# Machine-learning estimates

Calculations on an α2-Ti3Al(0001)/cubic Tl2PtCl6(110) stack with ML-r²SCAN+rVV10 with HSE06 band edges (remark: this method failed a lab check) yield an n-type Schottky barrier height of 0.33 eV.
With ML-r²SCAN+rVV10 with HSE06 band edges, we obtain for P63/mmc Re(10-10) on P63mc CdS(10-10) (remark: this method failed a lab check) an n-type Schottky barrier height of 0.21 eV.
Calculations on a hexagonal ScB2(10-11)/hexagonal SrAgP(0001) stack with ML-r²SCAN+rVV10 with HSE06 band edges (remark: this method failed a lab check) yield an n-type Schottky barrier height of 0.94 eV.
With ML-r²SCAN+rVV10 with HSE06 band edges, we obtain for a L12 ScRh3(100)/cubic NbRuSb(110) stack (remark: this method failed a lab check) an n-type Schottky barrier height of 0.43 eV.
Calculations on a cubic LaRh2(100)/orthorhombic Bi2TeO5(100) stack with ML-r²SCAN+rVV10 with HSE06 band edges (remark: this method failed a lab check) yield an n-type Schottky barrier height of 0.73 eV.
With ML-r²SCAN+rVV10 with HSE06 band edges, we obtain for an orthorhombic Ti3B4(001)/cubic BaO(100) stack (remark: this method failed a lab check) an n-type Schottky barrier height of -0.13 eV.
Calculations on a tetragonal MoSi2(001)/chalcopyrite AgGaTe2(110) stack with ML-r²SCAN+rVV10 with HSE06 band edges (remark: this method failed a lab check) yield an n-type Schottky barrier height of 0.44 eV.
Calculations on a tetragonal ZrAl3(001)/cubic PbTe(100) stack with ML-r²SCAN+rVV10 with HSE06 band edges (remark: this method failed a lab check) yield an n-type Schottky barrier height of -0.22 eV.
Calculations on an orthorhombic Ti3B4(001)/cubic Rb2PbCl6(100) stack with ML-r²SCAN+rVV10 with HSE06 band edges (remark: this method failed a lab check) yield an n-type Schottky barrier height of 0.07 eV.
Calculations on Fm-3m NiSi2(110) on F-43m CdS(100) with ML-r²SCAN+rVV10 with HSE06 band edges (remark: this method failed a lab check) yield an n-type Schottky barrier height of 0.51 eV.
Calculations on a tetragonal Fe2B(101)/cubic K2SiF6(111) stack with ML-r²SCAN+rVV10 with HSE06 band edges (remark: this method failed a lab check) yield an n-type Schottky barrier height of 3.48 eV.
With ML-r²SCAN+rVV10 with HSE06 band edges, we obtain for Pm-3m LiTl(110) on Pmn21 Cu2MgSiSe4(110) (remark: this method failed a lab check) an n-type Schottky barrier height of 0.72 eV.
Calculations on a L12 Ni3Si(110)/orthorhombic MgB7(001) stack with ML-r²SCAN+rVV10 with HSE06 band edges (remark: this method failed a lab check) yield an n-type Schottky barrier height of 0.98 eV.
Calculations on a tetragonal TiSb2(101)/hexagonal BN(0001) stack, lattice match 2 with ML-r²SCAN+rVV10 with HSE06 band edges (remark: this method failed a lab check) yield an n-type Schottky barrier height of 2.83 eV.
Calculations on an orthorhombic YGe(001)/tetragonal Ga2AsP(100) [zincblende (110)] stack with ML-r²SCAN+rVV10 with HSE06 band edges (remark: this method failed a lab check) yield an n-type Schottky barrier height of 1.07 eV.
Calculations on a tetragonal TiAl3(101)/cubic PbSe(110) stack with ML-r²SCAN+rVV10 with HSE06 band edges (remark: this method failed a lab check) yield an n-type Schottky barrier height of -0.22 eV.
Calculations on a D88 Ti5Si3(10-10)/tetragonal WO3(001) stack with ML-r²SCAN+rVV10 with HSE06 band edges (remark: this method failed a lab check) yield an n-type Schottky barrier height of -1.01 eV.
Calculations on a cubic YSe(100)/cubic OsSi(100) stack with ML-r²SCAN+rVV10 with HSE06 band edges (remark: this method failed a lab check) yield an n-type Schottky barrier height of 0.76 eV.
With ML-r²SCAN+rVV10 with HSE06 band edges, we obtain for a TaN(10-11) (P-6m2)/tetragonal CdZnTe2(100) [zincblende (110)] stack, lattice match 3 (remark: this method failed a lab check) an n-type Schottky barrier height of 0.39 eV.
Calculations on an orthorhombic CoGe2(110)/tetragonal MgSiAs2(100) stack, lattice match 4 with ML-r²SCAN+rVV10 with HSE06 band edges (remark: this method failed a lab check) yield an n-type Schottky barrier height of 0.98 eV.
Calculations on a tetragonal TiAl(001)/orthorhombic AlInN2(100) [wurtzite (11-20)] stack with ML-r²SCAN+rVV10 with HSE06 band edges (remark: this method failed a lab check) yield an n-type Schottky barrier height of 0.22 eV.
Calculations on a face-centered cubic Ag(100)/tetragonal Ga2Te5(121) stack with ML-r²SCAN+rVV10 with HSE06 band edges (remark: this method failed a lab check) yield an n-type Schottky barrier height of 0.68 eV.
With ML-r²SCAN+rVV10 with HSE06 band edges, we obtain for an orthorhombic Nb3B4(001)/tetragonal Bi2O2Te(101) stack, lattice match 3 (remark: this method failed a lab check) an n-type Schottky barrier height of -0.65 eV.
With ML-r²SCAN+rVV10 with HSE06 band edges, we obtain for Cmcm TaB(001) on Pnma SrSnO3(010) (remark: this method failed a lab check) an n-type Schottky barrier height of 0.20 eV.